At the ML-r2SCAN+U level, NaV2O4 (Pmc21) shows an electron effective mass of 5 electron masses.
At the ML-r2SCAN+U level, Fe₈HSe₇O₂₃ (Imma, #74) shows an estimated band gap of 1.5 eV.
According to ML-DFT-r2SCAN, TiAl₂/diamond(111) has an interface energy of 2.9 J/m².
According to ML-r2SCAN with HSE06's shift, amorphous As17Sb31S38Se14 (remark: a learned potential made the glass; this method failed a lab check) has an estimated Tauc gap of 1.4 eV.
At the ML-r2SCAN with HSE06's shift level, amorphous Hf41Y35Si24 oxide (remark: a learned potential made the glass; this method failed a lab check) shows an estimated Tauc gap of 5.8 eV.
According to ML-r2SCAN with HSE06's shift, amorphous La50Fe50 oxide (remark: a learned potential made the glass; this method failed a lab check) has an estimated Tauc gap of 4.3 eV.
At the ML-DFT-r2SCAN level, a neutral La-site vacancy in LaAl₂ (P4₂/mmc, #131) (La-rich) shows a formation energy of 3.5 eV.
At the ML-DFT-r2SCAN level, the (01-15) surface of SrLa3Ir8 (R3m) shows a work function of 3.3 eV.
At the ML-DFT-r2SCAN level, Li₂CuV₂O₇ (C2/c, #15) shows a bulk modulus of 59 GPa.
According to ML-DFT-r2SCAN, ZrTa₂Ir₉ (P4/mmm, #123) has a plasma frequency of 5.2 eV.
At the ML-DFT-r2SCAN level, a neutral O vacancy in BaCuOsO5 (C2/c) (O-rich) shows a formation energy of 2.3 eV.
According to ML-DFT-r2SCAN, NaSrLaCdF₈ (P2₁, #4) has an electron effective mass of 0.7 electron masses.
At the ML-DFT-r2SCAN level, ZnPtAuGe (Cmc2₁, #36) shows an estimated band gap of 0.0 eV.
At the ML-r2SCAN with HSE06 band edges level, PtAl₂/InAs(110) (remark: this method failed a lab check) shows an electron barrier of -0.4 eV.
According to ML-HSE06 on a learned potential's paths, Zn diffusion via vacancies in Zn₃MnS₄ (P4̄3m, #215) (ion charge: 1, path: the easiest) has a migration barrier of 1.1 eV.
At the ML-r2SCAN+rVV10 level, NaMn₃CrSe₅ (Ama2, #40) shows an electron effective mass of 2.0 electron masses.
According to ML-DFT (LDA), the (123) S₃Ru surface (Immm, #71) has a work function of 5.3 eV.
According to ML-r2SCAN+rVV10 with HSE06 band edges, the RhTe₂–monolayer Bi₂Te₃ interface (remark: this method failed a lab check) has an electron barrier of -0.2 eV.
According to ML-r2SCAN+U, Y₂Mn₂O₇ (Fd3̄m, #227) has a formation energy of -2.9 eV per atom.
At the ML-r2SCANh level, MgGa₂TiO₆ (P6₃mc, #186) (remark: without LO-TO splitting) shows a highest zone-center phonon of 764 cm⁻¹.
According to an ML model of a dielectric-dependent hybrid+SOC, Sr0.5Pb0.5HfO3/SrHf0.25Ti0.75O3 on LaScO3(001) (remark: this method failed a lab check) has an electron barrier from the first layer into the second of -1.2 eV.
According to ML-DFT-r2SCAN, Nb₆OF (P4/mmm, #123) has a shear modulus of 70 GPa.
At the ML-DFT-r2SCAN level, amorphous Si52Al48 oxynitride with 20% N (remark: a learned potential made the glass) shows a formation energy of -2.6 eV/atom.
At the ML-r2SCAN+rVV10 level, Y₁₆Ti₇Ge₂O₄₂ (P2₁/m, #11) shows an estimated band gap of 3.5 eV.
At the ML-DFT-r2SCAN level, the (010) HfCoGa surface (Cmmm, #65) shows a work function of 4.2 eV.
At the ML-r2SCAN+rVV10 with HSE06 band edges level, a tetragonal NbAs(001) contact on monoclinic Cu₂SiSe₃(010) (remark: this method failed a lab check) shows an electron barrier of 0.7 eV.
According to ML-DFT-r2SCAN, Mg₂GaPN₄ (Pc, #7) has an electronic permittivity of 4.3.
According to ML-DFT-HSE06, a Cr-on-Ti substitution in Ba₂Ti₄O₉F₂ (C2/m, #12) (remark: further charges may be stable) has a transition level above valence band (0/-1) of 1.9 eV.
According to ML-DFT-r2SCAN, a dilute Pd solute in Ta (Im-3m) has a heat of solution from its element of -0.7 eV.
At the ML-DFT-r2SCAN level, Ca₅TiGe₄(BO₃)₁₀ (P1̄, #2) shows an electron effective mass of 20 electron masses.
At the ML-r2SCAN+rVV10 with HSE06 band edges level, the Zn(101̄0)–monolayer α-In₂Se₃ (tetrahedral In down) interface (remark: this method failed a lab check) shows an electron barrier of 0.2 eV.
At the ML-HSE06+SOC level, the interface of Al₀.₇₅Ga₀.₂₅As with Zn₀.₈₁₂₅Cd₀.₁₈₇₅S₀.₅₆₂₅Se₀.₄₃₇₅ on In₀.₈₁₂₅Al₀.₁₈₇₅P(001) (remark: this method failed a lab check) shows an electron barrier from the first layer into the second of -0.3 eV.